# Output of a DFT surrogate for known or invented materials

1. (221) tetragonal InWRh2 surface [P4/mmm]: ML-r2SCAN surface energy 2.1 J/m²
2. (01-12) rhombohedral ScInB2O6 surface [R-3]: ML-r2SCAN surface energy 1.1 J/m²
3. (10-2) monoclinic GaZnBaF7 surface [P21/c]: ML-r2SCAN surface energy 0.5 J/m²
4. (131) orthorhombic CoTiB surface [Fmmm]: ML-PBEsol surface energy 3.0 J/m²
5. (100) orthorhombic Ga4Nb2Mg5 surface [Pbam]: ML-r2SCAN surface energy 1.1 J/m²
6. K3Bi2I6Br3 [P-3m1], (0001) surface: ML-r2SCAN+rVV10 surface energy 0.1 J/m²
7. (107) tetragonal Y4Mo5W3Ti2 surface [P4/mmm]: ML-PBEsol surface energy 1.9 J/m²
8. (112) tetragonal Ga3Co4Fe surface [P4/mmm]: ML-r2SCAN surface energy 1.9 J/m²